However they are worded, all statements below give machine-learned estimates of the named method's results, not calculations or measurements. Some random noise has been added.

The predicted interfacial work of separation for the Mg(0001)-on-calcium hexaboride-type LaB6(111) interface carrying N at a coverage of 1 ML (remark: not checked against measurements), using estimated r2SCAN, is about 2.02 J/m².
For a layer of Tl(0001) on a substrate of rock salt-type KBr(001) with B impurities at 8.6e14 cm⁻² sandwiched between them (remark: not checked against measurements), estimated r2SCAN gives the film-substrate work of separation (including relaxation, with the impurity remaining on the surface where it is more stable) as about 0.0 J/m2.
Based on estimated r2SCAN, the relaxed adhesion energy (work per area to split the interface, minimized over which surface keeps the impurity) for an interface holding 0.19 ML of F between Nb(110) and NbB(111) (CrB structure) (remark: not checked against measurements) is estimated at 3.50 J/m².
With the estimated r2SCAN functional, the relaxed work of separation (cost per unit area of detaching the film, with the impurity on the more favourable face) for the V(110)/ZrO2(110) (polar orthorhombic hafnia structure) interface with 2.7 O atoms per square nanometre (remark: not checked against measurements) works out to about 2.32 J/m².
Evaluating the relaxed interfacial work of separation for Co(0001) in contact with ThO2(111) (fluorite structure) across an interface containing B at an areal density of 10.6 nm^-2 (remark: not checked against measurements) with estimated r2SCAN gives 1.48 J/m².
In the case of a film of V(110) on MgAl2O4(001) (spinel structure) with B at a dose of 1.0e15 cm^-2 at the interface (remark: this method failed a lab check: a work of adhesion's change between two substrates), the interfacial work of separation from estimated r2SCAN+rVV10 is about 0.7 J/m2.
Within the estimated r2SCAN+rVV10 approximation, the interfacial work of separation (both surfaces relaxed, impurity retained by the one that binds it more strongly) for Ag(111) bonded to MoO2(010) (tugarinovite structure) with 3.7e14 Mg atoms per square centimetre in between (remark: this method has passed no lab check, and failed one on pairs that react) takes the value about 1.5 J/m2.
